However they are worded, all statements below give machine-learned estimates of the named method's results, not calculations or measurements. Some random noise has been added.

Modelling the Sb (0001)/C-terminated ζ-Fe2N-type W2C (110) boundary decorated with an amount of B equivalent to 2.00 ML (remark: this method has passed no lab check, and failed one on pairs that react) with ML-estimated r2SCAN+rVV10, one finds that the separation energy per unit area (after relaxation, impurity kept on the side that minimizes the energy) is 0.9 J m-2.
Next is Sb_O–Sb_O in theta-Al2O3, where ML-estimated hybrid DFT (HSE06) puts the E_b for neutral pair from neutral constituents (> 0 is attractive) at 0.7 eV.
Method: ML-estimated DFT (r2SCAN); property: interfacial segregation energy; structure: the Mn_i defect in the interfacial region of LaGe/SiGe (100) (remark: an idealized interface); value: -1.63 eV.
The ML-estimated hybrid DFT (HSE06) value of the binding energy E_b for neutral pair from neutral constituents (positive = bound) for a Na–W defect pair (Na(Ge)–W(Ge)) in zincblende Si0.5Ge0.5 (ordered alloy structure) is 0.97 eV.
The ML-estimated DFT (r2SCAN) data give the film-substrate work of separation (including relaxation, with the impurity remaining on the surface where it is more stable) for Rh (001) in contact with SiC (10-10) (4H type) across an interface containing F at a coverage of 0.92 ML (remark: not checked against measurements) as 0.1 J m-2.
